Approximate values: calculated results with some random noise added.

In the case of Mg in place of Ga or In at the interface of In0.5Ga0.5As on InP(001) (1.43×10¹⁴ per cm²), the segregation energy (from the interior of InP) from approximate r2SCAN is about -0.1 eV.
Evaluating the segregation energy per defect for the Ru (31-40) grain boundary with O segregated to interstitial sites 1 and 2 with approximate r²SCAN (Ansatz, on a learned potential's structure, mesh ang: 32) gives -1.6 eV.
Within approximate HSE06, the binding energy (positive if they attract) (between neutral defects) for a lanthanum–oxygen divacancy (v(La)–v(O)) in rhombohedral perovskite lanthanum aluminate comes to about 7.47 eV.
This section concerns Si on La's site next to interstitial H in hexagonal La2O3 (P-3m1), whose binding energy (positive if they attract) (between neutral defects) in approximate HSE06 is 3.58 eV.
Entry for the tungsten–vacancy complex (W(In)–v(In)) in cubic indium oxide (remark: the host may rearrange around W_In–v_In(+3)): approximate PBE0 transition level above valence band (+3/0) = 1.97 eV.
Within approximate r²SCAN+rVV10, the work of separation for rhombohedral CaCN2(01-12) on top of InSe(0001) (P63/mmc) comes to about 0.4 J/m².
Density functional theory with approximate r2SCAN puts the segregation energy (from the interior of Si0.5Ge0.5) for a substitutional Al impurity (Ge or Si site) at the Si0.5Ge0.5-on-Si(001) interface (sheet concentration of 1.69×10¹⁴ atoms/cm²) (remark: the alloy is an ordered stand-in) at about 0.1 eV.
Note on interstitial calcium diffusion in rhombohedral lithium tantalate (2+ charge state) (remark: In r2SCAN the search met a form with two or more host atoms on other elements' sites, 3.2 eV under the path's top): migration barrier (in all three dimensions) with approximate HSE06 is 4.43 eV.
The transition level above valence band (-1/-2) for the nitrogen–vacancy complex (N(Se)–v(Se)) in 2H-tungsten diselenide (remark: N_Se–v_Se(-2) has its parts in two layers), according to approximate HSE06, is about 1.0 eV.
According to approximate r²SCAN (VASP, relaxed), the segregation energy from the bulk for As for Si in plane 1 (site 1, with 2 Ti and 3 Si as neighbours) at a contact of amorphous Ti0.50Si0.50 on Si, wide sample 1 equals about -1.3 eV.
If you need the transition level above valence band (+2/0) for the carbon–carbon complex (C(O)–C(O)) in alpha-quartz silica (P3221) (remark: the host may rearrange around C_O–C_O(+2)), approximate PBE0 gives 2.8 eV.
Note that the approximate r2SCAN segregation energy at the deepest site for sulfur in tantalum at 450 K is -3.69 eV.
With approximate r2SCAN, the segregation energy (from the interior of In0.5Ga0.5P) for C in place of As or P at the interface of In0.5Ga0.5P on GaAs(001) (0.78×10¹⁴ per cm²) is about -0.2 eV.
The approximate r2SCAN functional places the upper bound on the migration barrier (in all three dimensions) for interstitial ruthenium diffusion in aluminum nitride (AlN) (1+ charge state, unpaired electrons: 1) (remark: r2SCAN's barrier changed by +0.38 eV from the smaller supercell to the larger, so it may not be converged in the cell's size; The lowest form's or the saddle's largest moves, in the smaller cell and then in HSE06, add up to over 0.8 Å, so HSE06's value is less sure) at about 2.48 eV.
The approximate HSE06 data give the transition level below conduction band (-1/-2) for Be on B's site next to Si on As's site in cubic BAs (F-43m) as about 1.0 eV.
